Properties predicted by machine learning for materials that may not exist (not simulated directly).

crystal; symmetry; functional; result
V12CrGe3; Pmmm; ML-r2SCAN meta-GGA; product of resistivity and mean free path 18.4 ×10⁻¹⁶ Ω m²
C16H12N2O6Zn; P-1; ML-r²SCAN+rVV10; hole DOS effective mass 9.8 m_0
junction between Mg0.5Hg0.5Se and In0.5Al0.375Ga0.125As0.75Sb0.25, pseudomorphic on GaSb(001); -; ML-HSE06 with spin–orbit coupling; estimated E_g(In0.5Al0.375Ga0.125As0.75Sb0.25) 0.71 eV
CaGaIrO6; P-31c; ML-r2SCAN meta-GGA; current spin polarization 100 %